None of the values below was calculated or measured; each is a machine-learned estimate of what the named method would yield. Some random noise has been added.

Using ML-r2SCAN meta-GGA, we find that the segregation energy (final minus initial energy as the dopant leaves the semiconductor interior for the best interface site) for a substitutional Te atom where a-Al0.5Ca0.5O0.91N0.23 meets Si3Ge(001) (remark: an idealized interface; a learned potential made the glass) is -1.0 eV.
The ML-HSE06 hybrid DFT functional places the neutral-interstitial binding energy for Ge containing an extra Zr atom between lattice sites attached to a complex of one vacancy and two Zn on adjoining lattice sites at 2.4 eV.
ML-HSE06 hybrid DFT predicts the binding energy of the complex (positive means attraction) for neutral defects for Ru on Si's site next to Zr on Ge's site in zinc-blende SiGe (F-43m, an ordered alloy) to be about 1.1 eV.
With the ML-r2SCAN meta-GGA functional, the segregation energy (energy change on moving the dopant from inside the semiconductor to its most stable interface site) for a substitutional Mg atom at the junction of ScB12 and Si(100) (remark: an idealized interface) works out to -3.05 eV.
